Estimates for ideal, clean interfaces

formula, functional, remark, work of separation [J/m²]
P63/mmc InGaO3(0001) on F-43m BP(111)B, surrogate r2SCAN+rVV10, -, 1.84
rhombohedral CdCl₂(0001)/tetragonal PbTiO₃(100) junction, surrogate r2SCAN+rVV10, -, 0.31
tetragonal BiOCl(001)/tetragonal Ba₃In₂O₆(001) junction, surrogate r2SCAN+rVV10, -, 0.3
Fm-3m NdTe(100) on I-42m Cu2CdGeTe4(110), surrogate r2SCAN+rVV10, this method failed a lab check: work of separation, 0.82
proustite Ag₃AsS₃(11-20)/chalcopyrite CuAlTe₂(001) junction, surrogate r2SCAN+rVV10, -, 0.54
interface between Zr(0001) and HfO₂(210) (polar orthorhombic hafnia type), surrogate r2SCAN+rVV10, this method failed a lab check: a work of adhesion's change between two substrates, 2.14
orthorhombic NbB(111)/tetragonal Sr₄As₂O(101) junction, surrogate r2SCAN+rVV10, this method failed a lab check: work of separation, 1.62
orthorhombic Cu₃Ge(001)/tetragonal MgSiAs₂(110) junction, surrogate r2SCAN+rVV10, this method failed a lab check: work of separation, 1.36
B2 ErMg(100)/cubic BeSe(110) junction, surrogate r2SCAN+rVV10, this method failed a lab check: work of separation, 1.46
Pmmn Ag3Sn(100) on Cmcm Y3Ge4(001), surrogate r2SCAN+rVV10, -, 1.61
orthorhombic ZrSi(010)/L10 NbIr(100) junction, surrogate r2SCAN+rVV10, -, 4.34
orthorhombic Ru₂Si(100)/tetragonal FePt(101) junction, surrogate r2SCAN+rVV10, -, 3.69
bcc Na(110)/cubic LaPt₂(100) junction, surrogate r2SCAN+rVV10, -, 1.23
I4/mmm Mn3Ga(001) on Fm-3m KF(100), surrogate r2SCAN+rVV10, this method failed a lab check: work of separation, 0.49
Fm-3m PaAs(100) on Fm-3m TiN(100), surrogate r2SCAN+rVV10, -, 1.5
Pnnm RuP2(001) on 6H SiC(0001)B, surrogate r2SCAN+rVV10, -, 3.58